According to ML-r2SCAN+rVV10, P63/mmc PdTe(0001) on P-3m1 Ti2O(0001) has a shortest distance across of 2.62 Å.
According to ML-r2SCAN+rVV10, La2O2S(0001) [P-3m1] on an InN(11-20) [P6_3mc] substrate has a shortest distance across of 2.13 Å.
At the ML-r2SCAN+rVV10 level, BaO(100) [Fm-3m] on a CuGaSe2(110) [I-42d] substrate shows a shortest distance across of 1.83 Å.
According to ML-r2SCAN+rVV10, P-3m1 SnS2(0001) on P21/c La2SiO5(10-1) has a shortest distance across of 2.89 Å.
According to ML-r2SCAN+rVV10, R-3m PdCoO2(01-12) on Fm-3m CoSi2(111) has a shortest distance across of 1.72 Å.
According to ML-r2SCAN+rVV10, I4/mmm Y2BiO2(101) on Fm-3m SnF3(100) has a shortest distance across of 2.11 Å.
At the ML-r2SCAN+rVV10 level, LaZn5(0001) [P6/mmm] on an Al4C3(0001) [R-3m] substrate shows a shortest distance across of 2.28 Å.
According to ML-r2SCAN+rVV10, Sr2B2O5(001) [P2_1/c] on a LaP(100) [Fm-3m] substrate, coincidence cell 2 has a shortest distance across of 2.49 Å.
According to ML-r2SCAN+rVV10, KNbO3(010) [Amm2] on a Cu(100) [Fm-3m] substrate, coincidence cell 2 has a shortest distance across of 1.97 Å.
At the ML-r2SCAN+rVV10 level, K(110) [Im-3m] on a GeTe(110) [Fm-3m] substrate shows a shortest distance across of 3.30 Å.
According to ML-r2SCAN+rVV10, Ti3Al(0001) [P6_3/mmc] on an InPS4(100) [I-4] substrate has a shortest distance across of 2.29 Å.
According to ML-r2SCAN+rVV10, C2/c Nb2O5(100) on Pbcm TlF(100) has a shortest distance across of 2.79 Å.